Machine-learning estimates, not calculations

We ran estimated r²SCAN+rVV10 on the orthorhombic Cu₃Sn(001)/hexagonal SrAgP(10-10) interface (remark: this method failed a lab check: work of separation) and found that its work of separation per unit area is 1.2 J/m². We ran estimated r²SCAN+rVV10 on the cubic BeS(111)B/trigonal Pd₃P₂S₈(0001) interface and found that its work of separation per unit area is 0.8 J/m². When I4/mmm SnF4(001) on P-3m1 MgBe2N2(10-11) is calculated with estimated r²SCAN+rVV10, the work of separation per unit area is 0.8 J/m². When the hexagonal AuSn(0001)/hexagonal Ho(10-11) interface is calculated with estimated r²SCAN+rVV10, the work of separation per unit area is 3.2 J/m².